Estimates, from a fitted model

For each compound: ML-estimated energy gap [electron volts]; ML-estimated melting point [K]
ErSr$_{4}$B$_{3}$O$_{10}$ 5.97 1804
Fe$_{2}$Ge$_{0.03}$Si$_{0.97}$O$_{4}$ 3.28 1602
SiGe$_{0.2}$P$_{0.8}$ 1.40 1264
Ba$_{2}$MnAg$_{1.8228}$Na$_{0.0372}$Se$_{2}$O$_{2}$ 1.21 1458
In$_{3}$CrTe$_{6}$ 0.57 961
Li$_{0.1}$K$_{0.9}$Fe$_{2}$BiO$_{5}$ 1.85 1328
ZnTe0.8S0.2O3 4.11 1083
LaZn$_{2.97}$Mg$_{0.03}$P$_{3}$ 0.41 1474
AgGeSe4In 1.69 989
N0.06C0.94 1.76 1729
Cd$_{0.21}$In$_{0.79}$Te$_{0.07}$As$_{0.93}$ 0.42 1119
CaZn2GaN3 2.14 1572
In$_{3}$Cr$_{2}$NaH$_{6}$O$_{14}$ 2.70 892
Sr7Ca3TiSe12 2.11 1677
As$_{2}$Se$_{0.06}$O$_{2.94}$ 3.61 632
Sr$_{2}$CaP$_{2}$ 2.02 1649
CdAlGd$_{2}$KTe$_{6}$ 1.68 1233
Sr$_{0.15}$Ca$_{0.85}$HClO 6.74 1016
Mg$_{5}$Rb$_{2}$Sb$_{4}$ 1.15 1240
LiZn$_{0.25}$Mg$_{0.75}$BO$_{3}$ 5.57 1440
Y0.94Ce0.06SbPt 0.20 1914
CsCu4S2.8O0.2 (P4/mmm) 1.42 1071
Cu$_{0.88}$Ag$_{0.1}$InSe$_{0.01}$S$_{1.99}$ 1.45 1272
BaY$_{2}$O$_{4}$ (barium yttrium oxide) 5.22 2384
Ni$_{0.96}$Fe$_{0.04}$O 3.69 2057
CsBi$_{3}$S$_{1.5}$Se$_{3.5}$ 0.57 990
Cs0.06Rb2.94NdNi2O8 1.43 1255
MgTi$_{2}$P$_{2}$S$_{10}$ 1.57 995
Gd$_{0.3}$V$_{2.7}$N$_{5}$ 0.78 1753
AlNaSe$_{8}$Ti$_{3}$ 0.68 1201
tetragonal V$_{4}$CaLi$_{2}$Se$_{12}$ (P4/nbm) 0.68 1021
triclinic MoSnKO$_{4}$F (P$\bar{1}$) 2.01 1311